lanthanum actinium beryllium oxide (LaAcBe<sub>2</sub>O<sub>5</sub>) [No. 9], (3 3 -1) surface plane
functional: ML-DFT-PBEsol
surface energy per unit area: 1.20 J/m²

Mg<sub>5</sub>ZrAl<sub>2</sub>ReMo<sub>2</sub> [No. 216], (1 1 0) surface plane
functional: ML-DFT-r2SCAN
surface energy per unit area: 1.44 J/m²

manganese cobalt oxide (MnCo<sub>2</sub>O<sub>6</sub>) [No. 162], (10-10) surface plane
functional: ML-DFT-r2SCAN
surface energy per unit area: 1.33 J/m²

zinc thallium gallium oxide (Zn<sub>3</sub>TlGaO<sub>6</sub>) [No. 160], (11-23) surface plane
functional: ML-DFT-r2SCAN
surface energy per unit area: 1.13 J/m²

Nb<sub>3</sub>CrMn<sub>8</sub> intermetallic [No. 160], (0001) surface plane
functional: ML-DFT-r2SCAN
surface energy per unit area: 2.32 J/m²

cadmium phosphide (CdP<sub>2</sub>) [No. 225], (1 1 0) surface plane
functional: ML-r²SCAN+rVV10
surface energy per unit area: 0.64 J/m²

ThTe<sub>2</sub>SeI<sub>4</sub> [No. 1], (0 1 0) surface plane
functional: ML-r²SCAN+rVV10
surface energy per unit area: 0.15 J/m²

sodium thallium yttrium oxide (Na<sub>4</sub>TlY<sub>3</sub>O<sub>8</sub>) [No. 166], (10-17) surface plane
functional: ML-DFT-r2SCAN
surface energy per unit area: 0.80 J/m²

iridium zinc germanide (Ir<sub>3</sub>Zn<sub>2</sub>Ge) [No. 164], (10-10) surface plane
functional: ML-DFT-r2SCAN
surface energy per unit area: 1.87 J/m²

calcium magnesium silicide (CaMgSi) [No. 129], (1 1 2) surface plane
functional: ML-DFT-PBEsol
surface energy per unit area: 0.91 J/m²

Pd<sub>5</sub>AlSn intermetallic [No. 123], (1 0 0) surface plane
functional: ML-DFT-r2SCAN
surface energy per unit area: 1.47 J/m²

hafnium telluride (Hf<sub>2</sub>Te<sub>7</sub>) [No. 11], (0 1 1) surface plane
functional: ML-DFT-r2SCAN
surface energy per unit area: 0.13 J/m²